# Output of a DFT surrogate

Ca5NiPt4 (No. 123) by ML-r2SCAN meta-GGA -> unscreened plasma frequency 3.76 eV
amorphous Si51B37N12 by ML-r2SCAN meta-GGA (remark: a learned potential made the glass; the modulus is about 15% above a fully relaxed glass's) -> Young's modulus (Y) 119 GPa
CsF8K3Tl2Zn (No. 166) by ML-r2SCAN meta-GGA -> me* 0.90 m₀
Ni2Pt3(103) surface (No. 139) by ML-r2SCAN meta-GGA -> specific surface energy 1.99 J/m^2
amorphous HfAlOxNy (Hf:Al = 89:11, O:N = 73:27) by ML-r2SCAN+rVV10 (remark: a learned potential made the glass) -> Young's modulus (Y) 163 GPa
amorphous AlHfZrOxNy (Al:Hf:Zr = 89:6:5, O:N = 63:37) by ML-r2SCAN+rVV10 (remark: a learned potential made the glass) -> Young's modulus (Y) 184 GPa
FeCo7 (Fm-3m), (111) surface by ML-r2SCAN meta-GGA -> r²SCAN adsorption energy of O -0.58 eV
amorphous La58Hf32Zr10 oxide by ML-r2SCAN+rVV10 (remark: a learned potential made the glass) -> mass per unit volume 7.11 g cm⁻³
CaMg2Be6N6 (P-6) by ML-r2SCAN meta-GGA -> predicted band gap 3.35 eV
CaLaSbTe(11-20) surface (No. 160) by ML-RPBE -> RPBE ΔE_ads(*H) 0.34 eV
CoHf3Ru2 (No. 123) by ML-r2SCAN, from the Fermi surface -> average plasma frequency ωp 3.87 eV
YAl2 (P6/mmm) by ML-r2SCAN meta-GGA -> bulk resistivity at room temperature 19.7 μΩ·cm
K2OPd2S7V2 (No. 4) by ML-r2SCAN+U -> me* 4.3 m₀
amorphous B14Co72Mo14 by ML-r2SCAN meta-GGA (remark: a learned potential made the glass) -> formation energy per atom 0.11 eV per atom
InSb0.125As0.875/In0.5Al0.5As0.75P0.25 heterojunction, pseudomorphic on InP(001) by ML-HSE06 + SOC (remark: this method failed a lab check) -> CBO (second layer − the first layer) 0.79 eV
AuBa2Zn3 (No. 69) by ML-r2SCAN meta-GGA -> B0 37.1 GPa